Surrogate-model predictions

TaB2(10-11) (P6/mmm) on top of InP(110) (F-43m)
functional: ML-predicted r2SCAN+rVV10
remark: this method failed a lab check: work of separation
work of separation: 1.47 J m⁻²

InTe(100) (Fm-3m) on top of Zr2Ni(110) (I4/mcm)
functional: ML-predicted r2SCAN+rVV10
work of separation: 2.46 J m⁻²

CuPd(110) on rock salt-structured LiF(110)
functional: ML-predicted r2SCAN+rVV10
remark: this method failed a lab check: a work of adhesion's change between two substrates
work of separation: 0.67 J m⁻²

CaNb2O6(100) (Pbcn) on top of As2Te3(001) (C2/m)
functional: ML-predicted r2SCAN+rVV10
work of separation: 0.37 J m⁻²

Pnma Sb2Se3(100) on Pmc21 AlInN2(100) [wurtzite (11-20)]
functional: ML-predicted r2SCAN+rVV10
work of separation: 0.65 J m⁻²

CuAl(001) (C2/m) on top of WB(112) (I41/amd)
functional: ML-predicted r2SCAN+rVV10
work of separation: 2.96 J m⁻²

NbN(10-11) (P-6m2) on top of Li2S(111) (Fm-3m)
functional: ML-predicted r2SCAN+rVV10
remark: this method failed a lab check: work of separation
work of separation: 1.2 J m⁻²

Co(111) (Fm-3m) on top of Sr3V2O8(0001) (R-3m)
functional: ML-predicted r2SCAN+rVV10
remark: this method failed a lab check: work of separation
work of separation: 0.59 J m⁻²